Estimated by a model fitted to DFT

a hexagonal PtSn(10-10)/hexagonal Be(10-11) stack was studied in estimated r²SCAN+rVV10, where its interface separation energy equals 1.96 J/m².